Provenance: each value below was estimated by a machine-learned model emulating the named method, and none was calculated or measured. Some random noise has been added.

Evaluating the work of separation for Ti(0001) on Ga-ended Ti2GaC(0001) (211 MAX structure) with 14.1 atoms of F per square nanometre between them (remark: this method has passed no lab check, and failed one on pairs that react) with ML-predicted r2SCAN+rVV10 gives 0.5 J/m2.
In ML-predicted HSE06, the association energy (energy released on pairing, with all species neutral) associated with the nearest-neighbour pair of the Au interstitial and the Cl_Si substitutional defect in silicon is 2.60 eV.
We report the ML-predicted HSE06 pair binding energy for a single O interstitial next to the La_Si substitutional defect in SiGe, ordered as zinc blende (the real alloy is random) (remark: all defects neutral) as 1.42 eV.
ML-predicted r2SCAN predicts the segregation energy (dopant energy at the best interface site minus that inside the semiconductor) for P occupying one Si site at the interface between Tl and SiGe(001) (remark: an idealized interface) to be -1.0 eV.
ML-predicted HSE06 binding energy (cost of moving the two defects far apart, all species neutral) for Mo at a site normally held by Ga with the Cu_i defect as its nearest neighbour in GaP: 0.90 eV.
The ML-predicted r2SCAN result for the segregation energy per atom (most stable interface position minus a position inside the semiconductor) of the B interstitial where Zr2Cu (relaxed from COD 1524981) meets Si(111) (remark: an idealized interface) is -4.09 eV.
The predicted film-substrate work of separation (including relaxation, with the impurity remaining on the surface where it is more stable) for the In(101)/tetragonal zirconia-type HfO2(101) stack with Ti at a dose of 1.2e15 cm^-2 between the layers (remark: not checked against measurements), using ML-predicted r2SCAN, is 2.52 J/m².
The ML-predicted HSE06 prediction for the binding energy (drop in energy from two distant neutral defects to one neutral pair) of one H atom in an interstitial position and the H-on-O substitution on neighbouring sites in bixbyite In2O3 is 0.57 eV.
[ML-predicted HSE06] The binding energy (energy released when two neutral defects form a neutral pair) for the Al interstitial and a substitutional O atom side by side in silicon is 3.4 eV.
Applied to In occupying one La site as a nearest neighbour of Te at a site normally held by O in hexagonal La2O3, ML-predicted HSE06 gives the pair stabilization energy (energy saved by combining two neutral defects into a neutral complex) as 1.5 eV.
When the first-neighbour pair formed by an extra Co atom between lattice sites and Ga substituting for In in zinc-blende InP is treated with ML-predicted HSE06, the binding energy (drop in energy from two distant neutral defects to one neutral pair) is about 0.3 eV.
The value we adopt for the ML-predicted HSE06 pair stabilization energy (energy saved by combining two neutral defects into a neutral complex) of one N atom in an interstitial position as a nearest neighbour of an interstitial C atom in SiGe is 2.1 eV.
For one Ni atom in an interstitial position and Ca at a site normally held by Ga on neighbouring sites in GaN (remark: all defects neutral), the binding energy at the ML-predicted HSE06 level of theory is 2.7 eV.
The entry for Pb(001) on Ti2N(111) (anti-rutile structure) with H at 1.12 monolayer coverage where the two meet (remark: this method has passed no lab check, and failed one on pairs that react) records the ML-predicted r2SCAN+rVV10 relaxed separation work as 0.61 J/m².
With exchange and correlation described by ML-predicted r2SCAN, the segregation energy (best interface site versus semiconductor bulk, negative values favour pile-up) for Cl at an interstitial site at the interface of Ge(111) with an overlayer of Al (remark: an idealized interface) is about -2.5 eV.
The short answer is that the ML-predicted r2SCAN+rVV10 work of separation for Ag(111) on ZrN(001) (rock salt structure) with 11.5 Cl atoms per square nanometre trapped beneath the film (remark: this method has passed no lab check, and failed one on pairs that react) is about 0.93 J/m2.
The ML-predicted HSE06 association energy (energy released on pairing, with all species neutral) for the nearest-neighbour pair of the Zn interstitial and interstitial B in cuprite Cu2O is 1.7 eV.
